{"compound": "Mg6NiSn", "space_group": "P4/mmm", "method": "ML-r2SCAN", "best-axis ρλ [×10⁻¹⁶ Ω m²]": 14}
{"compound": "Sr8RhZn2", "space_group": "C2/m", "method": "ML-r2SCAN", "best-axis ρλ [×10⁻¹⁶ Ω m²]": 30}
{"compound": "Hf8In2C3Ir3", "space_group": "P-3m1", "method": "ML-r2SCAN", "best-axis ρλ [×10⁻¹⁶ Ω m²]": 18}
{"compound": "SbP3", "space_group": "R-3m", "method": "ML-r2SCAN+rVV10", "best-axis ρλ [×10⁻¹⁶ Ω m²]": 48}
{"compound": "AcNiIrGa2", "space_group": "P4/nmm", "method": "ML-r2SCAN", "best-axis ρλ [×10⁻¹⁶ Ω m²]": 13}
{"compound": "CaCo2ZnSi2", "space_group": "P-3m1", "method": "ML-r2SCAN", "best-axis ρλ [×10⁻¹⁶ Ω m²]": 11}
{"compound": "Ga6MgRh2", "space_group": "P63/mmc", "method": "ML-r2SCAN", "best-axis ρλ [×10⁻¹⁶ Ω m²]": 15}
{"compound": "WRh5Sb4", "space_group": "P4/mmm", "method": "ML-r2SCAN", "best-axis ρλ [×10⁻¹⁶ Ω m²]": 11}
{"compound": "Co4AgSn6", "space_group": "I-42m", "method": "ML-r2SCAN", "best-axis ρλ [×10⁻¹⁶ Ω m²]": 26}
{"compound": "SrScOs2Si2C", "space_group": "Cm", "method": "ML-r2SCAN", "best-axis ρλ [×10⁻¹⁶ Ω m²]": 15}
{"compound": "Mg2TiIr3", "space_group": "Cmmm", "method": "ML-r2SCAN", "best-axis ρλ [×10⁻¹⁶ Ω m²]": 12}
{"compound": "Y6Si3SnPb2", "space_group": "Pnma", "method": "ML-r2SCAN", "best-axis ρλ [×10⁻¹⁶ Ω m²]": 34}